Q: What does ML-r2SCAN meta-GGA give for a dilute Mn dopant in fcc copper?
A: The enthalpy of solution from the pure element is 0.16 eV.

Task: estimate the ML model of a dielectric-dependent hybrid + SOC result for a KTaxNb1−xO3 (x = 0.5)/KNbxSb1−xO3 (x = 0.5) heterostructure (substrate: KNb0.5Sb0.5O3(001)) (remark: this method failed a lab check).
Answer: valence band offset (first layer relative to the second layer) 0.35 eV

Task: estimate the ML-r²SCAN+rVV10 with HSE06 band edges result for C(Se) in triclinic Nb2Se9 (P-1) (remark: further charges may be stable).
Answer: (1+/0) level relative to the valence band maximum 0.40 eV

Q: What does ML-r²SCAN+rVV10 with HSE06 band edges give for Pm-3m SrHg(100) on P4/nmm TmOI(001) (remark: this method failed a lab check; 4f levels left out)?
A: The Φ_Bn is 0.51 eV.